Formula & Symmetry & Functional & Remark & Top optical phonon [cm-1] \\
\hline
Li3Ti3Fe3P6O25 & P2, monoclinic & ML-r²SCAN+U & without LO-TO splitting & 1195 \\
Si(H2PO4)(PO4)·2H2O & P21, monoclinic & ML-r²SCAN+rVV10 & without LO-TO splitting & 3433 \\
FeNi3 & Pmmn, orthorhombic & ML-r2SCAN meta-GGA & without LO-TO splitting & 290 \\
MnNi6Sn3O14 & C2/m, monoclinic & ML-r²SCAN+U & without LO-TO splitting & 679 \\
V3In2B2O12 & P21/c, monoclinic & ML-r²SCAN+U & without LO-TO splitting & 1176 \\
PMn2 & P21, monoclinic & ML-r²SCAN+rVV10 & without LO-TO splitting & 391 \\
Ca2SiO3(CN2) & P-62m, hexagonal & ML-PBE0 & without LO-TO splitting & 2184 \\
BaAl2O4 & Fd-3m & ML-r2SCAN meta-GGA & without LO-TO splitting & 806 \\
SrNiPuO6 & C2/c, monoclinic & ML-r²SCAN+U & without LO-TO splitting & 705 \\
AcPbTaO6 & P312, trigonal & ML-PBE0 & without LO-TO splitting & 677 \\
Ba7Th(BO3)6 & R-3 & ML-r2SCAN meta-GGA & without LO-TO splitting & 1317 \\
AgBZrS4 & Imma, orthorhombic & ML-r2SCAN meta-GGA & without LO-TO splitting & 624 \\
KAlGe3O8 & Cm & ML-r²SCANh & without LO-TO splitting & 938 \\
SrPu(PO4)2 & C2/m, monoclinic & ML-r²SCAN+U & without LO-TO splitting & 1144 \\
Ca5Ta2O10 & Cm, monoclinic & ML-r²SCANh & without LO-TO splitting & 837 \\
KU3Cd2IO15 & C2, monoclinic & ML-r2SCAN meta-GGA & without LO-TO splitting & 827 \\
CsAlI3Cl & Fm-3m, cubic & ML-r2SCAN meta-GGA & without LO-TO splitting & 380 \\
CuAu2PS4 & P1, triclinic & ML-r2SCAN meta-GGA & without LO-TO splitting & 526 \\
Bi3AuO7 & C2221 & ML-r2SCAN meta-GGA & without LO-TO splitting & 647 \\
Ba3Ta6Zr4O26 & P-62m, hexagonal & ML-r2SCAN meta-GGA & without LO-TO splitting & 893 \\
Cu3(OH)2F4 & P21/c, monoclinic & ML-r2SCAN meta-GGA & without LO-TO splitting & 3362 \\
RuB4 & Pnnm & ML-r2SCAN meta-GGA & without LO-TO splitting & 929 \\
Sr2GeTe4 & P21/c & ML-r2SCAN meta-GGA & without LO-TO splitting & 225 \\
NpSe3 & P21/m, monoclinic & ML-r²SCAN+rVV10 & without LO-TO splitting & 267 \\